These calculated values have been blurred a little, so none is exact

Within approximate r2SCAN, the +3 state of vacancy-mediated F_O (V_O partner) in HfO2 (monoclinic) (remark: The guest and the vacancy have formal charges of one sign, so they may repel, and be kept together only by the definition) is found to have a diffusion barrier (within the (1 0 0) plane) of 0.92 eV. Within approximate r2SCAN, Ru_i in the +1 charge state in cubic BN (unpaired electrons: 1) is found to have an activation energy for migration (in all three dimensions) of 1.78 eV. Within approximate HSE06, the -1 state of interstitial Cl atoms in Al2O3 in C2/m (θ-phase) is found to have a migration barrier (along [0 1 0]) of 0.87 eV. Within approximate r2SCAN, diffusing Sn interstitials [+4] in SiC in F-43m (3C) is found to have a rate-limiting migration barrier (in all three dimensions) of 5.19 eV. The O interstitial [0] in zinc-blende InP was studied in approximate r2SCAN, where its migration barrier (in all three dimensions) equals 2.22 eV.